Surrogate-model predictions

## Mo5Ge3(110)/NdTe(100) stack
estimated r2SCAN+rVV10 results
work of separation: 1.83 J/m²